Machine-learning estimates, not calculations

{"formula": "monoclinic MoO2 (010)/hexagonal YB2 (10-11) interface", "xc": "ML-estimated r2SCAN+rVV10", "work of separation [J/m²]": 2.5}
{"formula": "tetragonal InGaSb2 (100) [zincblende (110)]/cubic Ge (110) interface", "xc": "ML-estimated r2SCAN+rVV10", "work of separation [J/m²]": 1.3}
{"formula": "hexagonal Mg (10-10)/orthorhombic Sr2Ge (100) interface", "xc": "ML-estimated r2SCAN+rVV10", "remark": "this method failed a lab check: work of separation", "work of separation [J/m²]": 0.9}
{"formula": "rhombohedral BaSiF6 (10-10)/SiO2 (001) (I-42d) interface", "xc": "ML-estimated r2SCAN+rVV10", "work of separation [J/m²]": 0.8}
{"formula": "CsCl-type HoHg (100)/tetragonal Sr4As2O (001) interface", "xc": "ML-estimated r2SCAN+rVV10", "remark": "this method failed a lab check: work of separation", "work of separation [J/m²]": 1.2}
{"formula": "hexagonal VB2 (10-11)/pyrite-type CuS2 (110) interface", "xc": "ML-estimated r2SCAN+rVV10", "work of separation [J/m²]": 1.8}
{"formula": "tetragonal SnO2 (100)/sulvanite-type Cu3VSe4 (110) interface", "xc": "ML-estimated r2SCAN+rVV10", "work of separation [J/m²]": 0.8}
{"formula": "tetragonal Hf3Si2 (100)/tetragonal ZrSiSe (001) interface", "xc": "ML-estimated r2SCAN+rVV10", "work of separation [J/m²]": 1.8}
{"formula": "hexagonal Zr (0001)/rhombohedral YOF (01-12) interface", "xc": "ML-estimated r2SCAN+rVV10", "remark": "this method failed a lab check: work of separation", "work of separation [J/m²]": 1.4}
{"formula": "orthorhombic PtSi (011)/orthorhombic IrGe (101) interface", "xc": "ML-estimated r2SCAN+rVV10", "work of separation [J/m²]": 2.8}
{"formula": "I-42d CdSnAs2(100) on I4/mmm Ba3In2O6(001)", "xc": "ML-estimated r2SCAN+rVV10", "work of separation [J/m²]": 0.5}
{"formula": "Fe (110) on top of ζ-Fe2N-type W2C (101)", "xc": "ML-estimated r2SCAN+rVV10", "remark": "this method has passed no lab check, and failed one on pairs that react", "work of separation [J/m²]": 4.7}
{"formula": "monoclinic Pd7Se2 (001)/cubic ScPt (110) interface", "xc": "ML-estimated r2SCAN+rVV10", "work of separation [J/m²]": 3}
{"formula": "hexagonal La (0001)/orthorhombic Ca2Si (100) interface", "xc": "ML-estimated r2SCAN+rVV10", "remark": "this method failed a lab check: work of separation", "work of separation [J/m²]": 1.2}
{"formula": "Y (0001) on top of wurtzite-type ZnO (10−10)", "xc": "ML-estimated r2SCAN+rVV10", "remark": "this method failed a lab check: a work of adhesion's change between two substrates", "work of separation [J/m²]": 2.4}
{"formula": "orthorhombic TiGe2 (111)/cubic LaS (100) interface", "xc": "ML-estimated r2SCAN+rVV10", "work of separation [J/m²]": 1.4}
{"formula": "orthorhombic BaCu2Se2 (001)/rhombohedral ZnGeO3 (0001) interface", "xc": "ML-estimated r2SCAN+rVV10", "work of separation [J/m²]": 1}
{"formula": "cubic GaAs (100)/spinel ZnCr2O4 (100) interface", "xc": "ML-estimated r2SCAN+rVV10", "work of separation [J/m²]": 2.1}
{"formula": "L21 Co2MnAl (100)/tetragonal Ca4Sb2O (001) interface", "xc": "ML-estimated r2SCAN+rVV10", "remark": "this method failed a lab check: work of separation", "work of separation [J/m²]": 1.5}
{"formula": "hexagonal WB2 (0001)/hexagonal YGa2 (11-20) interface", "xc": "ML-estimated r2SCAN+rVV10", "work of separation [J/m²]": 3.8}
{"formula": "C40 TaGe2 (0001)/orthorhombic CsS (010) interface", "xc": "ML-estimated r2SCAN+rVV10", "remark": "this method failed a lab check: work of separation", "work of separation [J/m²]": 1}
{"formula": "hexagonal Cd (10-11)/cubic HoTe (100) interface", "xc": "ML-estimated r2SCAN+rVV10", "work of separation [J/m²]": 1.1}
{"formula": "hexagonal YB2 (10-10)/rhombohedral Sb (0001) interface", "xc": "ML-estimated r2SCAN+rVV10", "work of separation [J/m²]": 2.1}
{"formula": "orthorhombic PtSi (100)/cubic AlAs (100) interface", "xc": "ML-estimated r2SCAN+rVV10", "remark": "this method failed a lab check: work of separation", "work of separation [J/m²]": 2.1}